crystal	symmetry	functional	unscreened plasma frequency [eV]
TiPd6	Pm-3m	ML-r2SCAN	4.24
AuRhCa	F$\bar{4}$3m	ML-r2SCAN	4.17
Fe$_{6}$Bi$_{5}$Ga	Immm	ML-r2SCAN	3.59
BiIr2O2	P63/mmc	ML-r²SCAN+rVV10	4.85
Hf6In5Ga	Cmmm	ML-r2SCAN	4.66
Sc$_{4}$Ta$_{4}$TlV$_{6}$Pb$_{2}$	P$\bar{1}$	ML-r2SCAN	1.57
Ca$_{3}$PuGe$_{5}$Rh	P31m	ML-r2SCAN	1.80
Ti$_{4}$CoAu$_{3}$	I4/mmm	ML-r2SCAN	3.30